Surrogate-model predictions

hexagonal Ru(10-11) with an orthorhombic Fe3C(010) overlayer / ML-r²SCAN+rVV10 / work per unit area to separate the interface into two free surfaces: 5.19 J/m²
bcc Ta(110) with a cubic HfW2(111) overlayer / ML-r²SCAN+rVV10 / work per unit area to separate the interface into two free surfaces: 6.12 J/m²
I4/mcm Nb5Si3(100) on P4/mmm K2PdCl4(001) / ML-r²SCAN+rVV10 (remark: this method failed a lab check: work of separation) / work per unit area to separate the interface into two free surfaces: 1.57 J/m²
Pt(111)/Mo2N(101) / ML-r²SCAN+rVV10 (remark: this method has passed no lab check, and failed one on pairs that react) / reversible work per unit area to separate the interface into two free surfaces: 3.96 J/m²
Pbcn V2C(010) on P4/mmm TaRu(101) / ML-r²SCAN+rVV10 / work per unit area to separate the interface into two free surfaces: 4.62 J/m²
tetragonal RbN3(001) with a fcc Co(111) overlayer / ML-r²SCAN+rVV10 (remark: this method failed a lab check: work of separation) / work per unit area to separate the interface into two free surfaces: 1 J/m²
Au(001)/Si-terminated La2SiO5(010) / ML-r²SCAN+rVV10 (remark: this method failed a lab check: a work of adhesion's change between two substrates) / reversible work per unit area to separate the interface into two free surfaces: 0.71 J/m²
tetragonal MoSi2(001) with a tetragonal YSi2(103) overlayer / ML-r²SCAN+rVV10 / work per unit area to separate the interface into two free surfaces: 2.12 J/m²
Au(111) on ThO2(110) (fluorite structure) / ML-r²SCAN+rVV10 (remark: this method failed a lab check: a work of adhesion's change between two substrates) / reversible work per unit area to separate the interface into two free surfaces: 0.92 J/m²
orthorhombic Ge2ON2(110) with a bcc Ta(110) overlayer / ML-r²SCAN+rVV10 (remark: this method failed a lab check: work of separation) / work per unit area to separate the interface into two free surfaces: 2.87 J/m²
Sr(001)/Ta-terminated tungsten carbide-structured TaN(0001) / ML-r²SCAN+rVV10 (remark: this method has passed no lab check, and failed one on pairs that react) / reversible work per unit area to separate the interface into two free surfaces: 2.14 J/m²
sillenite Bi12SiO20(110) with a cubic FeNi3(110) overlayer / ML-r²SCAN+rVV10 (remark: this method failed a lab check: work of separation) / work per unit area to separate the interface into two free surfaces: 1.52 J/m²